Estimates, from a fitted model

For each compound: ML-estimated compression modulus [GPa]; ML-estimated formation enthalpy [eV per atom]; ML-estimated Debye temperature θ_D [K]; ML-estimated Young's modulus E [GPa]; ML-estimated thermal conductivity k [W/(cm K)]
NbH: 175 -0.23 441 182 0.48
Ba2CaNi2Bi2O8: 78 -2.03 299 111 0.015
Sr6CuTe4H2O20: 97 -2.15 381 114 0.020
Te0.75S0.25: 19.2 -0.01 157 37.6 0.014
In3Er5O12: 157 -3.18 395 172 0.065
Bi2MgSe4: 44.6 -0.61 192 53 0.009
PbHg2I6: 15.0 -0.41 94.0 17.1 0.0035
MgP0.08C0.92O3: 112 -2.33 687 156 0.069
CN2: 86 0.44 751 152 0.76
BaCoNiBi0.03As1.97: 68 -0.67 261 90 0.14
Zr2Co21F6 (space group Fm-3m): 165 -0.78 395 175 0.11
Rb3W2 (space group C2/c): 10.3 0.38 96.2 11.8 0.068
V2Sc: 105 -0.02 276 68 0.15